Learned estimates of DFT results for known or invented materials (not calculations):

| Formula | Symmetry | System | Functional | Remark | Result |
|---|---|---|---|---|---|
| Ba2YV3O11 | P21/c | - | ML-DFT-r2SCAN | - | mean electron mass 8 m_e |
| monolayer MoSSe (Se side down) contacted by Sn (101) | - | - | ML-r2SCAN+rVV10 with HSE06 band edges | this method failed a lab check | electron barrier 0.9 eV |
| ThTl2O3 | Fmmm | (100) face | ML-r2SCAN+rVV10 | - | surface energy 0.3 J/m2 |
| hexagonal NbSi2 (10-10)/rhombohedral Al2O3 (0001) interface | - | - | ML-r2SCAN+rVV10 with HSE06 band edges | this method failed a lab check | electron barrier 3.9 eV |
| lithium hexafluoroplatinate(IV) | P4_2/mnm | - | ML-DFT-PBEsol | - | bulk modulus 52 GPa |
| ditantalum pentoxide | Cm | W-on-Ta substitution | ML-r2SCAN with HSE06 band edges | further charges may be stable | transition level above valence band (+1/0) 3.6 eV |
| CdCuPO5H | P2_12_12_1 | (100) face | ML-DFT-r2SCAN | - | ionization energy 6.5 eV |
| amorphous SiO2–Al2O3–TiO2 (77.3 mol% SiO2, 13.6 mol% Al2O3, 9.1 mol% TiO2) | - | - | ML-DFT-r2SCAN | a learned potential made the glass | predicted gap with tail states 3.3 eV |
| Au2V3NbMn6O24 | Cmce | - | ML-r2SCAN+U | - | shear modulus 56 GPa |
| monolayer WSe2 contacted by Fe (110) | - | - | ML-r2SCAN+rVV10 with HSE06 band edges | this method failed a lab check | electron barrier 0.8 eV |
| BiLaO3 | Pnma | (001) face, from the bulk band edges | ML-r2SCAN+U | - | ionization energy 4.6 eV |
| Tc2U3TeH3Br3 | Cmmm | - | ML-DFT-HSE06 | - | predicted band gap 0.0 eV |
| amorphous Sn71Zn16Te13 oxide | - | - | ML-r2SCAN+rVV10 | a learned potential made the glass | formation energy -1.7 eV/atom |
| cubic NiAl (111) grown on orthorhombic BeSiN2 (100) | - | - | ML-r2SCAN+rVV10 | this method failed a lab check | work of separation 2.6 J/m² |
| SnBeNb6 | Pm-3 | (221) face | ML-DFT-r2SCAN | - | surface energy 2.0 J/m2 |
| NaSbO3/KxAg1−xTaO3 (x = 0.5) interface grown on LaScO3(001) | - | - | an ML model of a dielectric-dependent hybrid+SOC | this method failed a lab check | electron barrier from the first layer into the second 1.5 eV |